# Predictions of a model fitted to DFT (not calculations)

## CaHf₂Zn₂ (space group I4/mmm)
ML-r2SCAN results
Drude plasma frequency: 3.4 eV

## Mo₆AlGe (space group P4̄m2)
ML-r2SCAN results
Drude plasma frequency: 4.9 eV

## Sc₁₆Sb₁₅Te (space group Im3̄m)
ML-r2SCAN+rVV10 results
Drude plasma frequency: 2.5 eV

## Sc2CoAuC (space group P4/mmm)
ML-r2SCAN results
Drude plasma frequency: 3.3 eV

## YCuIn₂ (space group P4/mmm)
ML-r2SCAN results
Drude plasma frequency: 5.5 eV

## La₄Ag₃Zn (space group Pmm2)
ML-r2SCAN results
Drude plasma frequency: 2.9 eV

## ZrMn₂Fe₃ (space group R3m)
ML-r2SCAN results
Drude plasma frequency: 2.3 eV

## Ca₁₉Zn₃Sn₂Rh₉Au₄ (space group Cmcm)
ML-r2SCAN results
Drude plasma frequency: 2.1 eV